Surrogate-model predictions for possibly hypothetical materials (not simulated directly).

interface of Ba$_x$Pb$_{1-x}$HfO$_3$ (x = 0.5) with Sr$_x$Pb$_{1-x}$HfO$_3$ (x = 0.5), coherently strained to (001)-oriented KTaO$_3$ / an ML model of a dielectric-dependent hybrid with spin–orbit coupling (remark: this method failed a lab check) / electron barrier from the first layer into the second: 0.2 eV
interface of AgNbO$_3$ with K$_x$Na$_{1-x}$TaO$_3$ (x = 0.5), coherently strained to (001)-oriented Ba$_{0.5}$Pb$_{0.5}$TiO$_3$ / an ML model of a dielectric-dependent hybrid with spin–orbit coupling (remark: this method failed a lab check) / electron barrier from the first layer into the second: 0.8 eV
interface of CaTi$_x$Ge$_{1-x}$O$_3$ (x = 0.75) with CaSnO$_3$, coherently strained to (001)-oriented Ca$_{0.5}$Pb$_{0.5}$Zr$_{0.75}$Ti$_{0.25}$O$_3$ / an ML model of a dielectric-dependent hybrid with spin–orbit coupling (remark: this method failed a lab check) / electron barrier from the first layer into the second: 0.1 eV
interface of β-AlIn$_x$Ga$_{1-x}$O$_3$ (x = 0.5) with β-(Al$_x$Ga$_{1-x}$)$_2$O$_3$ (x = 0.375), coherently strained to (001)-oriented β-Al$_{0.75}$Ga$_{1.25}$O$_3$ / an ML model of a dielectric-dependent hybrid with spin–orbit coupling (remark: this method failed a lab check) / electron barrier from the first layer into the second: 0.6 eV
β-Al1.5In0.25Ga0.25O3/β-Al0.5In0.5GaO3 on β-Al1.25Ga0.75O3(001) / an ML model of a dielectric-dependent hybrid with spin–orbit coupling (remark: this method failed a lab check) / electron barrier from the first layer into the second: -1.0 eV
interface of β-Al$_{0.5}$In$_{0.25}$Ga$_{1.25}$O$_3$ with β-Al$_{1.25}$In$_{0.5}$Ga$_{0.25}$O$_3$, coherently strained to ($\bar{2}$01)-oriented β-Al$_{1.5}$Ga$_{0.5}$O$_3$ / an ML model of a dielectric-dependent hybrid with spin–orbit coupling (remark: this method failed a lab check) / electron barrier from the first layer into the second: 0.3 eV
interface of β-Al$_x$In$_{1-x}$GaO$_3$ (x = 0.5) with β-(Al$_x$In$_{1-x}$)$_2$O$_3$ (x = 0.75), coherently strained to (010)-oriented β-AlIn$_{0.5}$Ga$_{0.5}$O$_3$ / an ML model of a dielectric-dependent hybrid with spin–orbit coupling (remark: this method failed a lab check) / electron barrier from the first layer into the second: 0.9 eV
interface of KTa$_x$Sb$_{1-x}$O$_3$ (x = 0.25) with LaScO$_3$, coherently strained to (001)-oriented NaTaO$_3$ / an ML model of a dielectric-dependent hybrid with spin–orbit coupling (remark: this method failed a lab check) / electron barrier from the first layer into the second: 3.4 eV
β-Al0.75In0.25GaO3/β-Al1.5In0.5O3 on β-AlIn0.25Ga0.75O3(001) / an ML model of a dielectric-dependent hybrid with spin–orbit coupling (remark: this method failed a lab check) / electron barrier from the first layer into the second: 0.4 eV
β-Al0.75In0.25GaO3/β-Al0.5Ga1.5O3 on β-Al0.75In0.25GaO3(001) / an ML model of a dielectric-dependent hybrid with spin–orbit coupling (remark: this method failed a lab check) / electron barrier from the first layer into the second: -0.1 eV
interface of SrZrO$_3$ with Ba$_x$Sr$_{1-x}$TiO$_3$ (x = 0.5), coherently strained to (001)-oriented SrSnO$_3$ / an ML model of a dielectric-dependent hybrid with spin–orbit coupling (remark: this method failed a lab check) / electron barrier from the first layer into the second: -1.8 eV
interface of Sr$_x$Ca$_{1-x}$TiO$_3$ (x = 0.5) with Ca$_{0.5}$Pb$_{0.5}$Hf$_{0.5}$Ge$_{0.5}$O$_3$, coherently strained to (001)-oriented SrTiO$_3$ / an ML model of a dielectric-dependent hybrid with spin–orbit coupling (remark: this method failed a lab check) / electron barrier from the first layer into the second: 1.8 eV
interface of β-(Al$_x$Ga$_{1-x}$)$_2$O$_3$ (x = 0.625) with β-Ga$_2$O$_3$, coherently strained to (001)-oriented β-AlGaO$_3$ / an ML model of a dielectric-dependent hybrid with spin–orbit coupling (remark: this method failed a lab check) / electron barrier from the first layer into the second: -1.2 eV
interface of PbHfO$_3$ with NaTa$_x$Nb$_{1-x}$O$_3$ (x = 0.25), coherently strained to (001)-oriented Ba$_{0.5}$Pb$_{0.5}$SnO$_3$ / an ML model of a dielectric-dependent hybrid with spin–orbit coupling (remark: this method failed a lab check) / electron barrier from the first layer into the second: -0.9 eV
interface of K$_x$Ag$_{1-x}$NbO$_3$ (x = 0.5) with NaNbO$_3$, coherently strained to (001)-oriented Ba$_{0.5}$Sr$_{0.5}$HfO$_3$ / an ML model of a dielectric-dependent hybrid with spin–orbit coupling (remark: this method failed a lab check) / electron barrier from the first layer into the second: 0.1 eV
interface of β-(Al$_x$Ga$_{1-x}$)$_2$O$_3$ (x = 0.125) with β-Ga$_2$O$_3$, coherently strained to (010)-oriented β-Al$_{0.75}$In$_{0.25}$GaO$_3$ / an ML model of a dielectric-dependent hybrid with spin–orbit coupling (remark: this method failed a lab check) / electron barrier from the first layer into the second: -0.2 eV
interface of β-(Al$_x$Ga$_{1-x}$)$_2$O$_3$ (x = 0.125) with β-Ga$_2$O$_3$, coherently strained to ($\bar{2}$01)-oriented β-Al$_{0.75}$In$_{0.5}$Ga$_{0.75}$O$_3$ / an ML model of a dielectric-dependent hybrid with spin–orbit coupling (remark: this method failed a lab check) / electron barrier from the first layer into the second: -0.2 eV
interface of SrSnO$_3$ with SrZr$_x$Hf$_{1-x}$O$_3$ (x = 0.25), coherently strained to (001)-oriented SrZr$_{0.5}$Hf$_{0.5}$O$_3$ / an ML model of a dielectric-dependent hybrid with spin–orbit coupling (remark: this method failed a lab check) / electron barrier from the first layer into the second: 2.3 eV
interface of Ca$_x$Pb$_{1-x}$HfO$_3$ (x = 0.5) with Sr$_x$Pb$_{1-x}$SnO$_3$ (x = 0.5), coherently strained to (001)-oriented SrTiO$_3$ / an ML model of a dielectric-dependent hybrid with spin–orbit coupling (remark: this method failed a lab check) / electron barrier from the first layer into the second: -1.5 eV
LaGa0.75Sc0.25O3/SrZrO3 on PrScO3(001) / an ML model of a dielectric-dependent hybrid with spin–orbit coupling (remark: this method failed a lab check) / electron barrier from the first layer into the second: -0.8 eV
interface of β-Al$_{1.25}$In$_{0.25}$Ga$_{0.5}$O$_3$ with β-(Al$_x$Ga$_{1-x}$)$_2$O$_3$ (x = 0.125), coherently strained to ($\bar{2}$01)-oriented β-Al$_{0.25}$Ga$_{1.75}$O$_3$ / an ML model of a dielectric-dependent hybrid with spin–orbit coupling (remark: this method failed a lab check) / electron barrier from the first layer into the second: -0.6 eV
interface of β-(Al$_x$Ga$_{1-x}$)$_2$O$_3$ (x = 0.625) with β-(In$_x$Ga$_{1-x}$)$_2$O$_3$ (x = 0.125), coherently strained to (010)-oriented β-Al$_{0.25}$Ga$_{1.75}$O$_3$ / an ML model of a dielectric-dependent hybrid with spin–orbit coupling (remark: this method failed a lab check) / electron barrier from the first layer into the second: -1.6 eV
β-Al1.25In0.25Ga0.5O3/β-Al1.25Ga0.75O3 on β-Al1.25In0.25Ga0.5O3(010) / an ML model of a dielectric-dependent hybrid with spin–orbit coupling (remark: this method failed a lab check) / electron barrier from the first layer into the second: 0.6 eV
β-Al1.25In0.5Ga0.25O3/β-Al1.25In0.25Ga0.5O3 on β-Al1.5In0.25Ga0.25O3(010) / an ML model of a dielectric-dependent hybrid with spin–orbit coupling (remark: this method failed a lab check) / electron barrier from the first layer into the second: 0.4 eV